Students should remember that GaHfNi has an ML-estimated thermal conductivity k of 0.131 W/(cm K).